# Values estimated by a neural network for materials that may not exist (not first-principles results)

MgP2O6 (space group Pbcn), interstitial O by ML-hybrid DFT (HSE06) (remark: further charges may be stable) => transition level above valence band (+1/0) 1.51 eV
CdHgSe2 (space group P-4m2), interstitial Cd by ML-hybrid DFT (HSE06) (remark: further charges may be stable) => transition level above valence band (+1/0) 0.65 eV
Fm-3m TiN(100) contact on P6_3/mmc MnTe(11-20) by ML-r²SCAN+rVV10 with HSE06 band edges (remark: this method failed a lab check) => electron barrier 0.34 eV
AuRh2Te4 (201) surface (space group No. 12) by ML-DFT (r2SCAN) => work function 4.89 eV
Li4YMgP3 (space group R3m) by ML-r²SCAN+rVV10 => shear modulus 52 GPa
Pb2YSbO6 (111) surface (space group No. 225), from the bulk band edges by ML-hybrid DFT (HSE06) => ionization potential 5.22 eV
I4_1/amd BaCu2O2(100)/P4_2/mnm TiO2(100) by ML-r²SCAN+rVV10 (remark: this method failed a lab check) => work of separation 0.74 J/m²
yttrium phosphate (YPO4) (space group No. 141), Tb-for-Y substitution, in the growth that favours it most by ML-r²SCAN with HSE06 band edges (remark: further charges may be stable) => formation energy with Fermi level in mid gap 0.07 eV
C7H3NO4Pb (space group P21/c) by ML-hybrid DFT (HSE06) => predicted band gap 3.75 eV
Y(0001) on BaO-terminated BaTiO3(001) by ML-r²SCAN+rVV10 (remark: this method failed a lab check) => work of separation 1.32 J/m²
BaCo2(VO4)2 (space group No. 148) by ML-hybrid DFT (HSE06) => electronic permittivity 4.07
SnSiSe3 (space group P21/c), (10-1) surface, from the bulk band edges by ML-hybrid DFT (HSE06) => ionization potential 5.52 eV
CaCo2Au2 (space group No. 140) by ML-DFT (r2SCAN) => mean linear thermal expansion at 300 K 15.2 ppm/K
La8Nd4Co6Sn15 (space group No. 164) by ML-DFT (r2SCAN) => plasma frequency 1.49 eV
F-43m GaAs(100)/I4_1/amd Mo2N(001) by ML-r²SCAN+rVV10 (remark: this method failed a lab check) => work of separation 2.32 J/m²
SrZnSe2 (space group P-4m2), (111) surface, from the bulk band edges by ML-DFT (r2SCAN) => ionization potential 4.87 eV